* monolithium phosphate (LiH2PO4) (Pna21, No. 33): ML-DFT-r2SCAN thin-film piezo coefficient e31f (max.) 0.21 C/m2
* strontium tetraborate (SrB4O7) (Pmn21, No. 31): ML-DFT-r2SCAN thin-film piezo coefficient e31f (max.) 0.6 C/m2
* magnesium titanium nickel arsenide (MgTiNi2As2) (I-42d, No. 122): ML-DFT-r2SCAN thin-film piezo coefficient e31f (max.) 0.22 C/m2
* FeMnSeTe (F-43m, No. 216): ML-DFT-r2SCAN thin-film piezo coefficient e31f (max.) 0.11 C/m2
* Ra3Bi4O9 (R3): ML-DFT-r2SCAN thin-film piezo coefficient e31f (max.) 1.3 C/m2
* Mg12PoS7Se3Te (P1, No. 1): ML-DFT-r2SCAN thin-film piezo coefficient e31f (max.) 0.29 C/m2
* potassium copper niobium telluride (KCu2NbTe4) (Ama2, No. 40): ML-r2SCAN+rVV10 and r2SCAN thin-film piezo coefficient e31f (max.) 0.26 C/m2
* O14P2Ru3Sr3W (P321, No. 150): ML-DFT-r2SCAN thin-film piezo coefficient e31f (max.) 0.6 C/m2
* BiCoO2S (P4mm, No. 99): ML-DFT-r2SCAN thin-film piezo coefficient e31f (max.) 1.3 C/m2
* calcium gallium oxide (Ca4Ga6O13) (I-43m, No. 217): ML-DFT-r2SCAN thin-film piezo coefficient e31f (max.) 0.4 C/m2
* AlMgO12P3Ti (R3c, No. 161): ML-r2SCAN+U and HSE06 thin-film piezo coefficient e31f (max.) 0.12 C/m2
* melilite CoO7Si2Sr2: ML-r2SCAN+U and HSE06 thin-film piezo coefficient e31f (max.) 0.11 C/m2
* silver hafnium oxide (Ag4HfO4) (I-42m, No. 121): ML-r2SCAN+rVV10 and r2SCAN thin-film piezo coefficient e31f (max.) 0.31 C/m2
* Ag4Fe2GaInSe8 (P1, No. 1): ML-DFT-r2SCAN thin-film piezo coefficient e31f (max.) 0.26 C/m2
* GaHSiSr (P3m1, No. 156): ML-DFT-r2SCAN thin-film piezo coefficient e31f (max.) 0.34 C/m2
* La8MnNiS12O2 (P63mc): ML-r2SCAN and HSE06 thin-film piezo coefficient e31f (max.) 0.5 C/m2
* O6TeWZn (P42nm, No. 102): ML-PBEsol+U thin-film piezo coefficient e31f (max.) 0.8 C/m2
* CuCdInS3 (Cm): ML-DFT-r2SCAN thin-film piezo coefficient e31f (max.) 0.34 C/m2
* ScNb4Zn8Ga3O24 (P1): ML-DFT-r2SCAN thin-film piezo coefficient e31f (max.) 1.2 C/m2
* strontium platinum vanadium oxide (SrPt2V2O8) (I41cd, No. 110): ML-r2SCAN+U and HSE06 thin-film piezo coefficient e31f (max.) 0.30 C/m2
* intermetallic BaRbBi (F-43m, No. 216): ML-DFT-r2SCAN thin-film piezo coefficient e31f (max.) 0.09 C/m2
* thallium gold selenide (Tl4Au6Se5) (P31m, No. 157): ML-r2SCAN+rVV10 and r2SCAN thin-film piezo coefficient e31f (max.) 0.20 C/m2
* InSSb (Cm, No. 8): ML-r2SCAN+rVV10 and r2SCAN thin-film piezo coefficient e31f (max.) 0.4 C/m2
* BaMn3S2O2 (Ama2): ML-PBEsol+U thin-film piezo coefficient e31f (max.) 0.4 C/m2
* HO3RbSe (P212121, No. 19): ML-DFT-r2SCAN thin-film piezo coefficient e31f (max.) 0.12 C/m2
* calcium manganese sulfide (Ca5MnS6) (C2, No. 5): ML-r2SCAN+rVV10 and r2SCAN thin-film piezo coefficient e31f (max.) 0.18 C/m2
* Ba2K3O15SV (P21, No. 4): ML-DFT-r2SCAN thin-film piezo coefficient e31f (max.) 0.33 C/m2
* CdLa4OS6 (P63mc, No. 186): ML-r2SCAN and HSE06 thin-film piezo coefficient e31f (max.) 0.5 C/m2
* CeHPo (P-6m2): ML-DFT-r2SCAN thin-film piezo coefficient e31f (max.) 0.4 C/m2
* lutetium yttrium chromium oxide (LuYCr2O8) (F222, No. 22): ML-r2SCAN+U and HSE06 thin-film piezo coefficient e31f (max.) 0.25 C/m2
* InS (R3m): ML-r2SCAN+rVV10 and r2SCAN thin-film piezo coefficient e31f (max.) 0.15 C/m2
* Ag2ScGaTe2Se2 (C2): ML-r2SCAN+rVV10 and r2SCAN thin-film piezo coefficient e31f (max.) 0.29 C/m2